Surrogate-model predictions

P-6m2 NbN(10-10) on P6/mmm YCu5(0001) was studied in ML-r2SCAN+rVV10, where its ideal work of separation equals 2.81 J/m^2.

Within ML-r2SCAN+rVV10, Ir(100) on top of Sr4As2O(101) (remark: this method failed a lab check: work of separation) is found to have an ideal work of separation of 2.46 J/m^2.

Within ML-r2SCAN+rVV10, AuZn(100) on top of YInO3(10-10) (remark: this method failed a lab check: work of separation) is found to have an ideal work of separation of 1.67 J/m^2.

Within ML-r2SCAN+rVV10, MgCu2(110) on top of SrPd5(0001) is found to have an ideal work of separation of 3.65 J/m^2.

Within ML-r2SCAN+rVV10, SnTe(100) on top of GdInO3(10-10) is found to have an ideal work of separation of 0.91 J/m^2.

the Sr-terminated SrHfO3(010) (orthorhombic perovskite type)–Ir(001) interface was studied in ML-r2SCAN+rVV10 (remark: this method failed a lab check: a work of adhesion's change between two substrates), where its ideal work of separation equals 1.32 J/m^2.

ScB12(111) on top of SrMnO3(111) was studied in ML-r2SCAN+rVV10 (remark: this method failed a lab check: work of separation), where its ideal work of separation equals 3.35 J/m^2.

Within ML-r2SCAN+rVV10, hexagonal NbN(10-10) on top of LaS(100) is found to have an ideal work of separation of 2.18 J/m^2.

Within ML-r2SCAN+rVV10, LaCu2(10-10) on top of YSF(10-10) (remark: this method failed a lab check: work of separation) is found to have an ideal work of separation of 0.9 J/m^2.

the MgO(110) (rock salt type)–Ir(001) interface was studied in ML-r2SCAN+rVV10 (remark: this method failed a lab check: a work of adhesion's change between two substrates), where its ideal work of separation equals 2.12 J/m^2.

Within ML-r2SCAN+rVV10, Ti2GaC(0001) on top of Dy(0001) is found to have an ideal work of separation of 3.15 J/m^2.

FeAl6(001) on top of Cu(100) was studied in ML-r2SCAN+rVV10, where its ideal work of separation equals 2.96 J/m^2.

ScB2(0001) on top of K2SiF6(110) was studied in ML-r2SCAN+rVV10 (remark: this method failed a lab check: work of separation), where its ideal work of separation equals 0.62 J/m^2.

Within ML-r2SCAN+rVV10, Sb2Te(0001) on top of TiTc(110) is found to have an ideal work of separation of 2.38 J/m^2.

Within ML-r2SCAN+rVV10, the N-terminated Ta2N(11−21) (ε-Fe2N type)–Al3Sc(111) interface (remark: this method has passed no lab check, and failed one on pairs that react) is found to have an ideal work of separation of 2.39 J/m^2.

I-43d Sc4C3(100) on R-3c RhF3(10-14) was studied in ML-r2SCAN+rVV10, where its ideal work of separation equals 5.06 J/m^2.